Q: What does ML-HSE06 hybrid DFT give for a F vacancy in caesium tetrafluoroborate (Pnma) (remark: further charges may be stable)?
A: The ε(0/-) − E_v is 8.78 eV.

Q: What does ML-r2SCAN+rVV10 with HSE06 band edges give for a B2 HoRh(110) contact on rhombohedral Cs2O(0001) (remark: this method failed a lab check; 4f levels left out)?
A: The Schottky barrier Φ_n is 1.57 eV.

Task: estimate the ML-r2SCAN+rVV10 result for Sn(100) on Al-ended Ti2AlC(0001) (211 MAX structure) (remark: this method failed a lab check).
Answer: W_sep 1.46 J/m^2

Q: What does ML-r2SCAN+rVV10 give for a bilayer of TcNI (remark: this method failed a lab check)?
A: The work of separation W_sep is 0.295 J/m^2.

Task: estimate the ML-HSE06+SOC result for the ZnSe/In0.9375Al0.0625As0.4375P0.5625 interface, pseudomorphic on GaSb(001) (remark: this method failed a lab check).
Answer: conduction band discontinuity ΔE_c (positive if higher in In0.9375Al0.0625As0.4375P0.5625) -0.34 eV

Q: What does ML-r2SCAN+rVV10 give for Mg5Cu3Ge3Te11 (Pbam)?
A: The rigidity modulus is 18.9 GPa.

Task: estimate the ML-r2SCAN+rVV10 result for KTl3Zn6F16 (C2/m) (at 300 K).
Answer: isotope-pure lattice thermal conductivity (LTC) 1.02 W/(m·K)

Q: What does ML-r2SCAN meta-GGA give for a-In0.96Mg0.04O1.48 (remark: a learned potential made the glass)?
A: The static relative permittivity ε_r is 15.8.

Q: What does ML-r2SCAN+rVV10 give for cubic AgCl(110) with a cubic BAs(110) overlayer (remark: this method failed a lab check)?
A: The W_sep is 1.07 J/m^2.

Q: What does ML-r2SCAN meta-GGA give for Hf4Zr2Ti21Nb3C30 (R-3m)?
A: The bulk modulus K is 262 GPa.

Task: estimate the ML-r2SCAN with HSE06's shift result for amorphous Al72H28 oxynitride with 32% N (remark: a learned potential made the glass; this method failed a lab check).
Answer: estimated Tauc bandgap E_g 4.76 eV

Q: What does ML-r2SCAN+rVV10 give for CsKGeS2 (C2/m)?
A: The E_f is -1.06 eV/atom.